Within ML-r2SCAN+rVV10 with HSE06 band edges, single-layer PtSe2 supported on Sn(101) (remark: this method failed a lab check) is found to have an n-SBH of 0.7 eV.
Neutral Va_S in triclinic ZnHfYK2Se2S4 (No. 2) (S-rich conditions) was studied in ML-r2SCAN+rVV10, where its formation energy E_f equals 0.7 eV.
Pnma GeSe(001) on R-3c TeO3(01-12) was studied in ML-r2SCAN+rVV10 (remark: this method failed a lab check), where its W_sep equals 1.9 J/m^2.
ZrGe2(010) on top of cubic ZnS(110) was studied in ML-r2SCAN+rVV10 with HSE06 band edges (remark: this method failed a lab check), where its n-SBH equals 1.3 eV.
Within ML-DD-RSH-CAM, P vacancy in Li2CaMgP2 (P3m1) (remark: further charges may be stable) is found to have a (+/0) thermodynamic transition level above the valence band edge of 2.0 eV.
LiMgGeNbO6 (R3) was studied in ML-r²SCAN, where its estimated energy gap equals 4.1 eV.
Within ML-r²SCAN, Nd4Zr3SnO14 (R-3m) is found to have a B0 of 175 GPa.
amorphous Ge19Ti4Te77 was studied in ML-r2SCAN+rVV10 (remark: a learned potential made the glass), where its gravimetric density equals 5.4 g/cc.
a stack of two TaOsTe4 monolayers was studied in ML-r2SCAN+rVV10 (remark: this method failed a lab check), where its work of separation W_sep equals 0.36 J/m^2.
The (111) surface of K6Li4Co9Se16 (P-1) was studied in ML-r²SCAN, where its surface energy γ equals 0.3 J/m^2.
a-Hf21.5Te7.8La4.8O65.9 was studied in ML-r²SCAN (remark: a learned potential made the glass), where its zero-frequency dielectric constant equals 19.
Within ML-r²SCAN, cubic tantalum zinc indium carbide Ta3Zn2InC (No. 227) is found to have an average linear thermal expansion coefficient at 300 K of 8 ×10⁻⁶ K⁻¹.
triclinic C6F7N3OCr (No. 2) was studied in ML-r2SCAN+rVV10, where its effective mass of a hole (m*h) equals 20 m0.
Within ML-r²SCAN, Pr2Pd3P4 (P-4m2) is found to have a ΔEf of -1.1 eV/atom.
Within ML-r2SCAN+rVV10, a-Si13.2W11.3Sr7.7O67.8 (remark: a learned potential made the glass) is found to have a gravimetric density of 4.4 g/cc.
Within ML-HSE06 on a learned potential's paths, Va_Y migration in trigonal yttrium tantalum oxide YTa3O9 (No. 147) (ion charge: 3, path: the easiest) is found to have a migration barrier Em of 2.7 eV.